Learned estimates of DFT results for known or invented materials (not simulated directly)

W5Si9P [I4mm, #107]
functional: ML-r²SCAN
bulk modulus: 232 GPa

Mn3InCu3SiO2 [Pm]
functional: ML-r2SCAN+rVV10
bulk modulus: 103 GPa

CaMgTiSnTeO9 [C2/c, #15]
functional: ML-r²SCAN
bulk modulus: 118 GPa

Hf2Ta2CN3 [R-3m, #166]
functional: ML-r²SCAN
bulk modulus: 305 GPa

LiEuLuS3 [C2/m, #12]
functional: ML-r²SCAN
bulk modulus: 60 GPa

YRuAl5 [P4/mmm]
functional: ML-r²SCAN
bulk modulus: 102 GPa

Sb3AsO6 [R3, #146]
functional: ML-r2SCAN+rVV10
bulk modulus: 22.9 GPa

Ti7MoN8 [R-3m, #166]
functional: ML-r²SCAN
bulk modulus: 306 GPa